{"formula": "Tl2Li2PtO4", "sg": "P-1", "xc": "ML-DFT-r2SCAN", "infrared intensity sum [km/mol]": 5435}